formula  space group  theory  dip reflectivity R_dip [%]
tetragonal WCu₂Sb₅  I4/mmm  ML-r2SCAN meta-GGA  57.6
hexagonal SrAg₃Cr₂  P6/mmm  ML-r2SCAN meta-GGA  46.3
K2Ga3Sn9  I4/mmm  ML-r2SCAN meta-GGA  65.2
rhombohedral Mg₁₂Ga₆Sn  R3̄  ML-r2SCAN meta-GGA  78.7
monoclinic BaCeCuTe₄  P2₁/m  ML-r2SCAN meta-GGA  26.2
AuFeSn4  P4/mmm  ML-r2SCAN meta-GGA  59.8
tetragonal VOsPS  P4/nmm  ML-r2SCAN meta-GGA  42.4
trigonal Cu₃AlP₂  P3m1  ML-r2SCAN+rVV10  43.5
tetragonal LaFePtGe₂  P4/nmm  ML-r2SCAN meta-GGA  43.8
tetragonal YScNb₂  P4mm  ML-r2SCAN meta-GGA  48.3
tetragonal SrTiAg₃RhF₃  P4/nmm  ML-r2SCAN meta-GGA  32.7
cubic Co₃CuAl₄  Im3̄m  ML-r2SCAN meta-GGA  36.2
PdInSe5  Cmcm  ML-r2SCAN+rVV10  44.5
tetragonal Sr₂Pt₄BiSb₃  P4̄m2  ML-r2SCAN meta-GGA  33.9
HfRuGe  Amm2  ML-r2SCAN meta-GGA  47.8
hexagonal Ca₃RuGa₃Ge₂  P6̄2m  ML-r2SCAN meta-GGA  44.3